Estimated by a model fitted to DFT

ML-predicted r²SCAN+rVV10 run on orthorhombic SrSi6N8 (110)/orthorhombic ScAlN2 (100) [wurtzite (11-20)] stack finished: interfacial work of separation = 2.89 J/m²
ML-predicted r²SCAN+rVV10 run on cubic LaRu2 (111)/tetragonal TiAl3 (001) stack finished: interfacial work of separation = 2.87 J/m²
ML-predicted r²SCAN+rVV10 run on R3m KNO3(11-20) on Pnma BaCu2S2(001) finished: interfacial work of separation = 0.6 J/m²
ML-predicted r²SCAN+rVV10 run on I41/amd YSi2(103) on Pmmn Cu3Al(001) finished: interfacial work of separation = 2.09 J/m²
ML-predicted r²SCAN+rVV10 run on P63/mcm Sc5Si3(10-10) on Fm-3m BaO(100) (remark: this method failed a lab check: work of separation) finished: interfacial work of separation = 1.51 J/m²
ML-predicted r²SCAN+rVV10 run on Fd-3m LiZn(100) on C2/c Li3TaO4(001) (remark: this method failed a lab check: work of separation) finished: interfacial work of separation = 1.16 J/m²
ML-predicted r²SCAN+rVV10 run on perovskite NdScO3 (101)/hexagonal LaSeF (10-10) stack finished: interfacial work of separation = 1.43 J/m²
ML-predicted r²SCAN+rVV10 run on trigonal Ag2F (01-11)/hexagonal Pd2Ge (11-21) stack finished: interfacial work of separation = 1.61 J/m²
ML-predicted r²SCAN+rVV10 run on tetragonal TiH2 (101)/cubic LaRu2 (100) stack finished: interfacial work of separation = 2.77 J/m²
ML-predicted r²SCAN+rVV10 run on monoclinic Sr2Ru3O10 (10-1)/rhombohedral LaCuO3 (01-12) stack finished: interfacial work of separation = 1.58 J/m²
ML-predicted r²SCAN+rVV10 run on Fdd2 Y3Ge5(011) on P-1 HfZrO4(001) [baddeleyite (001)] (remark: this method failed a lab check: work of separation) finished: interfacial work of separation = 1.26 J/m²
ML-predicted r²SCAN+rVV10 run on Pd (001) in contact with Mo-ended MoB2 (0001) (remark: this method has passed no lab check, and failed one on pairs that react) finished: interfacial work of separation = 5.04 J/m²
ML-predicted r²SCAN+rVV10 run on hexagonal NiSb (10-11)/hexagonal Re (0001) stack finished: interfacial work of separation = 3.2 J/m²
ML-predicted r²SCAN+rVV10 run on Pm-3m LaZn(110) on P21/m ZrS3(001) (remark: this method failed a lab check: work of separation) finished: interfacial work of separation = 2.1 J/m²
ML-predicted r²SCAN+rVV10 run on Re (0001) in contact with ReB2 (10−10) (remark: this method has passed no lab check, and failed one on pairs that react) finished: interfacial work of separation = 5.24 J/m²
ML-predicted r²SCAN+rVV10 run on P63/mmc Ti3Al(0001) on Pm-3m ScAl3(111) finished: interfacial work of separation = 3.68 J/m²
ML-predicted r²SCAN+rVV10 run on tetragonal SrTiN2 (001)/sodalite-type Ca4Al6O13 (100) stack finished: interfacial work of separation = 1.39 J/m²
ML-predicted r²SCAN+rVV10 run on fcc Rh (111)/C40 NbGe2 (0001) stack finished: interfacial work of separation = 4.54 J/m²
ML-predicted r²SCAN+rVV10 run on C2/m AlNbO4(001) on I-42d CuInS2(101) finished: interfacial work of separation = 0.48 J/m²
ML-predicted r²SCAN+rVV10 run on hexagonal TiSe (10-10)/tetragonal Tb2O2Te (102) stack (remark: this method failed a lab check: work of separation) finished: interfacial work of separation = 0.7 J/m²
ML-predicted r²SCAN+rVV10 run on Pm-3m BaNbO3(100) on Pm-3m SrMg(100) finished: interfacial work of separation = 2.34 J/m²
ML-predicted r²SCAN+rVV10 run on Bi (0001) in contact with VN (110) (remark: this method has passed no lab check, and failed one on pairs that react) finished: interfacial work of separation = 1.27 J/m²
ML-predicted r²SCAN+rVV10 run on Pd (001) in contact with ScN (001) (remark: this method failed its lab check) finished: interfacial work of separation = 2.07 J/m²
ML-predicted r²SCAN+rVV10 run on fcc Au (100)/tetragonal Pb2ZrTiO6 (100) [perovskite (110)] stack (remark: this method failed a lab check: work of separation) finished: interfacial work of separation = 0.94 J/m²